{"formula": "calcium hafnate (CaHfO₃)", "sg": "P-1", "case": "(010) facet, from the bulk band edges", "xc": "ML-DFT (r2SCAN)", "ionisation energy [eV]": 5.57}
{"formula": "Mo(110) on Ta₃N₅(110)", "xc": "ML-r²SCAN+rVV10 with HSE06 band edges", "electron Schottky barrier [eV]": 0.33}